Estimates from a network trained on simulations for real and hypothetical materials (not simulated directly):

With ML-r2SCAN+rVV10, we obtain for C12H18Cl4 (Cc) a hole mass of 8.4 m_e. Calculations on Cs2LaBiS4 (P2/m) with ML-r2SCAN+rVV10 yield a hole mass of 1.07 m_e. Calculations on RbK2CdH5 (I4/mcm) with ML-r2SCAN+rVV10 yield a hole mass of 1.33 m_e. With ML-r²SCAN, we obtain for Na3As (P6_3cm) a hole mass of 2.05 m_e. With ML-r2SCAN+rVV10, we obtain for C10H22N4Sn2 (P21/c) a hole mass of 3.12 m_e. Calculations on Li6MnFe22O36 (Pnma) with ML-r2SCAN+U yield a hole mass of 4.9 m_e. With ML-r²SCAN, we obtain for ZnSiTeO6 (P4_2nm) a hole mass of 1.74 m_e. With ML-r2SCAN+rVV10, we obtain for Ba3SnTe4 (C2/m) a hole mass of 1.67 m_e. With ML-r2SCAN, averaged at 300 K, over all directions, we obtain for As2S5 (P-1) a mean hole mass of 1.97 mₑ. With ML-r2SCAN+rVV10, we obtain for BaBr4 (P-1) a hole mass of 1.86 m_e. With ML-r2SCAN+rVV10, we obtain for Nb2GaTeI4Cl3 (P3m1) a hole mass of 6.2 m_e. Calculations on RbNaHfTeO6 (P21/c) with ML-r2SCAN+rVV10 yield a hole mass of 3.9 m_e. Calculations on KMg3GeAs (P4/nmm) with ML-HSE06 with spin-orbit coupling where it matters, averaged at 300 K, over all directions yield a mean hole mass in HSE06 of 0.54 mₑ. With ML-r²SCAN, we obtain for EuMg2OsH8 (P-3m1) a hole mass of 9.2 m_e. Calculations on C15H15NO4S (P-1) with ML-r2SCAN+rVV10 yield a hole mass of 10.8 m_e. With ML-r2SCAN+rVV10, we obtain for NaAg2InCl6 (R3) a hole mass of 3.7 m_e.